Surrogate-model predictions

Task: estimate the ML-predicted hybrid DFT (HSE06) result for Si on La's site next to interstitial K in hexagonal La2O3 (P-3m1).
Answer: binding energy of the complex ((Si_La-Kᵢ)⁰ formed from Si_La⁻¹ + Kᵢ⁺¹, positive = bound) 0.64 eV

Task: estimate the ML-hybrid DFT (HSE06) result for Ge on Si's site next to interstitial Li in alpha-quartz SiO2 (P3221).
Answer: binding energy of the complex ((Ge_Si-Liᵢ)⁺¹ formed from Ge_Si⁰ + Liᵢ⁺¹, positive = bound) 0.02 eV

Q: What does ML-hybrid DFT (HSE06) give for the Si–C complex (Siᵢ–C_Si) in zincblende SiGe (an ordered alloy)?
A: The binding energy of the complex (neutral pair from neutral constituents, positive = bound) is 1.26 eV.

Task: estimate the ML-estimated hybrid DFT (HSE06) result for the Cr–O complex (Crᵢ–O_Si) in diamond cubic silicon (Fd-3m).
Answer: binding energy of the complex (neutral pair from neutral constituents, positive = bound) 2.16 eV

Q: What does ML-predicted hybrid DFT (HSE06) give for the H–Sn complex (Hᵢ–Sn_Si) in beta-silicon nitride?
A: The binding energy of the complex ((Sn_Si-Hᵢ)⁻¹ formed from Sn_Si⁰ + Hᵢ⁻¹, positive = bound) is 1.01 eV.

Q: What does ML-estimated hybrid DFT (HSE06) give for the O–Al complex (O_Zr–Al_Zr) in m-zirconium dioxide?
A: The binding energy of the complex ((Al_Zr-O_Zr)⁰ formed from Al_Zr⁻¹ + O_Zr⁺¹, positive = bound) is 0.84 eV.

Q: What does ML-hybrid DFT (HSE06) give for Hf on Al's site next to K on Al's site in alpha-Al2O3 (R-3c)?
A: The binding energy of the complex ((Hf_Al-K_Al)⁻² formed from Hf_Al⁰ + K_Al⁻², positive = bound) is 0.45 eV.

Task: estimate the estimated hybrid DFT (HSE06) result for the Mg–Ge complex (Mg_Ti–Ge_Ti) in rutile titania (P4₂/mnm).
Answer: binding energy of the complex (neutral pair from neutral constituents, positive = bound) 0.17 eV

Q: What does ML-hybrid DFT (HSE06) give for Y on Hf's site next to interstitial Li in HfZrO4 (Pc) (an ordered alloy)?
A: The binding energy of the complex ((Y_Hf-Liᵢ)⁺¹ formed from Y_Hf⁰ + Liᵢ⁺¹, positive = bound) is 0.09 eV.

Task: estimate the ML-estimated hybrid DFT (HSE06) result for the Co–Mg complex (Coᵢ–Mg_Ga) in wurtzite gallium(III) nitride (P6₃mc).
Answer: binding energy of the complex (E_F at midgap, positive = bound) 1.11 eV

Q: What does estimated hybrid DFT (HSE06) give for the Si–Ca complex (Si_Sn–Ca_Sn) in cassiterite (stannic oxide)?
A: The binding energy of the complex ((Ca_Sn-Si_Sn)⁻¹ formed from Ca_Sn⁻¹ + Si_Sn⁰, positive = bound) is 0.89 eV.

Q: What does ML-predicted hybrid DFT (HSE06) give for I on O's site next to P on N's site in Si2N2O (Cmc21)?
A: The binding energy of the complex ((I_O-P_N)⁺³ formed from I_O⁺² + P_N⁺¹, positive = bound) is -0.11 eV.

Q: What does ML-hybrid DFT (HSE06) give for Lu on Hf's site next to interstitial Si in HfSiO4 (I41/amd)?
A: The binding energy of the complex (neutral pair from neutral constituents, positive = bound) is 4.99 eV.

Q: What does ML-estimated hybrid DFT (HSE06) give for the Sc–Cl complex (Sc_Al–Cl_N) in wurtzite aluminum nitride (P6₃mc)?
A: The binding energy of the complex ((Cl_N-Sc_Al)⁺² formed from Cl_N⁺² + Sc_Al⁰, positive = bound) is 0.23 eV.

Task: estimate the ML-predicted hybrid DFT (HSE06) result for S on As's site next to interstitial vanadium (V, which isn't a vacancy) in zinc-blende GaAs (F-43m).
Answer: binding energy of the complex ((S_As-vanadiumᵢ)⁺² formed from S_As⁺¹ + vanadiumᵢ⁺¹, positive = bound) -0.21 eV

Q: What does ML-estimated hybrid DFT (HSE06) give for Fe on Ge's site next to interstitial Be in diamond-cubic Ge (Fd-3m)?
A: The binding energy of the complex (E_F at the CBM, positive = bound) is 0.57 eV.

Q: What does ML-estimated hybrid DFT (HSE06) give for the W–S complex (W_In–S_O) in bixbyite indium(III) oxide?
A: The binding energy of the complex (neutral pair from neutral constituents, positive = bound) is -0.03 eV.

Task: estimate the ML-hybrid DFT (HSE06) result for Ca on Zn's site next to Mn on In's site in InGaZnO4 (P2/m) (an ordered alloy).
Answer: binding energy of the complex (neutral pair from neutral constituents, positive = bound) 0.1 eV

Task: estimate the ML-estimated hybrid DFT (HSE06) result for the Re–Cd complex (Re_W–Cd_W) in 2H-tungsten disulphide.
Answer: binding energy of the complex ((Cd_W-Re_W)⁻² formed from Cd_W⁻² + Re_W⁰, positive = bound) 1.08 eV

Task: estimate the estimated hybrid DFT (HSE06) result for the Na–O complex (Naᵢ–O_C) in 4H-silicon carbide.
Answer: binding energy of the complex ((O_C-Naᵢ)⁺² formed from O_C⁺¹ + Naᵢ⁺¹, positive = bound) 0.03 eV

Q: What does ML-hybrid DFT (HSE06) give for the Na–P complex (Naᵢ–P_Ge) in α-quartz germania (P3₁21)?
A: The binding energy of the complex (neutral pair from neutral constituents, positive = bound) is 2.57 eV.

Q: What does ML-predicted hybrid DFT (HSE06) give for the Cr–Sr complex (Crᵢ–Sr_La) in rhombohedral LAO (R-3c)?
A: The binding energy of the complex (E_F at the CBM, positive = bound) is 0.05 eV.

Q: What does ML-predicted hybrid DFT (HSE06) give for the Sc–C complex (Sc_Y–C_O) in cubic yttria (Ia-3)?
A: The binding energy of the complex ((C_O-Sc_Y)⁰ formed from C_O⁰ + Sc_Y⁰, positive = bound) is 0.6 eV.

Q: What does surrogate hybrid DFT (HSE06) give for the vacancy–Ge complex (V_P–Ge_In) in cubic indium(III) phosphide (F-43m)?
A: The binding energy of the complex ((Ge_In-V_P)⁺² formed from Ge_In⁺¹ + V_P⁺¹, positive = bound) is -0.08 eV.

Q: What does ML-hybrid DFT (HSE06) give for the vacancy–As complex (V_Hf–As_O) in m-hafnia?
A: The binding energy of the complex (neutral pair from neutral constituents, positive = bound) is 7.01 eV.

Q: What does estimated hybrid DFT (HSE06) give for the vacancy–As complex (V_Mo–As_S) in 2H-molybdenum disulphide (P6₃/mmc)?
A: The binding energy of the complex ((As_S-V_Mo)⁻³ formed from As_S⁻¹ + V_Mo⁻², positive = bound) is 0.29 eV.

Task: estimate the estimated hybrid DFT (HSE06) result for the Mg–Fe complex (Mg_Ga–Fe_In) in CuAu-I ordered InGaAs₂ (P-4m2) (an ordered alloy).
Answer: binding energy of the complex (E_F at the VBM, positive = bound) 0.22 eV

Task: estimate the ML-predicted hybrid DFT (HSE06) result for the vacancy–Zr complex (V_P–Zr_Ga) in cubic gallium(III) phosphide.
Answer: binding energy of the complex (E_F at midgap, positive = bound) 1.26 eV

Task: estimate the estimated hybrid DFT (HSE06) result for the Ni–Ti complex (Niᵢ–Ti_Be) in bromellite (beryllia).
Answer: binding energy of the complex ((Ti_Be-Niᵢ)⁰ formed from Ti_Be⁰ + Niᵢ⁰, positive = bound) 1.08 eV

Q: What does ML-estimated hybrid DFT (HSE06) give for the Zn–Al complex (Znᵢ–Al_Zn) in zincite (zinc(II) oxide)?
A: The binding energy of the complex ((Al_Zn-Znᵢ)⁺³ formed from Al_Zn⁺¹ + Znᵢ⁺², positive = bound) is -1.08 eV.

Task: estimate the ML-estimated hybrid DFT (HSE06) result for the C–C complex (Cᵢ–C_Ga) in β-gallium(III) oxide (C2/m).
Answer: binding energy of the complex (E_F at midgap, positive = bound) 1.5 eV

Task: estimate the ML-estimated hybrid DFT (HSE06) result for the Cu–Nb complex (Cuᵢ–Nb_B) in h-boron nitride.
Answer: binding energy of the complex ((Nb_B-Cuᵢ)⁺³ formed from Nb_B⁺² + Cuᵢ⁺¹, positive = bound) -0.85 eV